ML-r2SCAN+rVV10 gives TiCuTeO5 [Pmma, #51] (at a temperature of 300 K) a lattice thermal conductivity without isotope scattering of 4 W/m-K.

ML-DFT (r2SCAN) predicts that the lithium rhodium niobium oxide Li4RhNbO6 [C2, #5] has a direction-averaged phonon thermal conductivity of the isotopically pure crystal at 300 K from the Boltzmann transport equation with r2SCAN of 2.9 W/m-K.

ML-DFT (r2SCAN) predicts that Hf8Mg6S7O15 [C2] (temperature: 300) has a direction-averaged phonon thermal conductivity of the isotopically pure crystal at 300 K from the Boltzmann transport equation with r2SCAN of 6 W/m-K.

ML-DFT (r2SCAN) predicts that Ga2MgGeO6 [R-3m, #166] (at a temperature of 300 K) has a lattice thermal conductivity without isotope scattering of 13 W/m-K.

ML-r2SCAN+rVV10 predicts that MgTa2S4 [Pnnm] (at 300 K) has a lattice thermal conductivity without isotope scattering of 18 W/m-K.

ML-r2SCAN+rVV10 gives the sodium calcium protactinium telluride Na3Ca2PaTe6 [C2/m, #12] (at a temperature of 300 K) a lattice thermal conductivity without isotope scattering of 1.7 W/m-K.

ML-r2SCAN+U predicts that CoPO4 [I4_1md, #109] (at a temperature of 300 K) has a lattice thermal conductivity without isotope scattering of 29 W/m-K.

ML-DFT (r2SCAN) predicts that Cu2BaGeS4 [C222_1, #20] (at a temperature of 300 K) has a lattice thermal conductivity without isotope scattering of 1.4 W/m-K.

ML-DFT (r2SCAN) gives Zr31SbO64 [I-4m2, #119] (at a temperature of 300 K) a lattice thermal conductivity without isotope scattering of 2.8 W/m-K.

ML-DFT (r2SCAN) gives the lithium magnesium oxide Li2MgO2 [Ibca, #73] a direction-averaged phonon thermal conductivity of the isotopically pure crystal at 300 K from the Boltzmann transport equation with r2SCAN of 13 W/m-K.

ML-DFT (r2SCAN) predicts that the aluminum gallium nitride Al4Ga3N7 [P3_1, #144] (temperature: 300) has a direction-averaged phonon thermal conductivity of the isotopically pure crystal at 300 K from the Boltzmann transport equation with r2SCAN of 99 W/m-K.

ML-DFT (r2SCAN) gives the barium tantalum oxide BaTa2O6 [Pma2, #28] a direction-averaged phonon thermal conductivity of the isotopically pure crystal at 300 K from the Boltzmann transport equation with r2SCAN of 4 W/m-K.

ML-r2SCAN+rVV10 predicts that the cadmium indium selenide CdIn2Se4 [R-3m, #166] (at a temperature of 300 K) has a lattice thermal conductivity without isotope scattering of 4 W/m-K.

ML-r2SCAN+rVV10 gives Sr5Bi3F [I4/mcm] (at 300 K) a lattice thermal conductivity without isotope scattering of 0.7 W/m-K.

ML-r2SCAN+rVV10 predicts that W3Mo3FeRbS14 [P-1, #2] has a direction-averaged phonon thermal conductivity of the isotopically pure crystal at 300 K from the Boltzmann transport equation with r2SCAN of 6 W/m-K.

ML-r2SCAN+U predicts that NiZrSnO6 [P6322] (at 300 K) has a lattice thermal conductivity without isotope scattering of 12 W/m-K.

ML-r2SCAN+rVV10 gives ordered AgTe0.5S1.5 [Cmc2_1, #36] a direction-averaged phonon thermal conductivity of the isotopically pure crystal at 300 K from the Boltzmann transport equation with r2SCAN of 0.4 W/m-K.

ML-DFT (r2SCAN) gives the calcium zinc gallium nitride Ca6Zn3Ga4N10 [Immm, #71] a direction-averaged phonon thermal conductivity of the isotopically pure crystal at 300 K from the Boltzmann transport equation with r2SCAN of 4 W/m-K.

ML-r2SCAN+rVV10 gives Cs2HgGeTe4 [Cc] a direction-averaged phonon thermal conductivity of the isotopically pure crystal at 300 K from the Boltzmann transport equation with r2SCAN of 0.24 W/m-K.

ML-r2SCAN+rVV10 predicts that the indium protactinium selenide InPaSe3 [Cmcm, #63] (at a temperature of 300 K) has a lattice thermal conductivity without isotope scattering of 0.8 W/m-K.

ML-DFT (r2SCAN) gives VSr2O4Cl [Pbcm, #57] (at a temperature of 300 K) a lattice thermal conductivity without isotope scattering of 1.9 W/m-K.

ML-r2SCAN+rVV10 predicts that the sodium selenide Na2Se [Fm-3m, #225] (at a temperature of 300 K) has a lattice thermal conductivity without isotope scattering of 6 W/m-K.

ML-DFT (r2SCAN) predicts that TiZr2K2Si3O13 [P-1, #2] (at a temperature of 300 K) has a lattice thermal conductivity without isotope scattering of 2.7 W/m-K.

ML-r2SCAN+rVV10 gives the magnesium beryllium telluride MgBeTe2 [Pna2_1, #33] (at a temperature of 300 K) a lattice thermal conductivity without isotope scattering of 13 W/m-K.